Surrogate-model predictions

- monoclinic HfO2, Ba on Hf's site next to Sr on Hf's site: ML-HSE06 stabilization energy of the pair in Ba_Hf(0) + Sr_Hf(0) → Ba_Hf–Sr_Hf(0) 1.71 eV
- SiC in P63mc, I migration by the vacancy mechanism, 4H, on C's site, paired with a vacancy of C, charge -1: estimated HSE06 migration energy 4.32 eV
- alpha-Al2O3, As_Al-Mg_Al pair: ML-predicted HSE06 equilibrium binding energy at the conduction band's bottom -0.67 eV
- C in Fd-3m, mobile interstitial Pt in the +1 charge state, diamond-cubic: ML-predicted r2SCAN long-range migration barrier 3.64 eV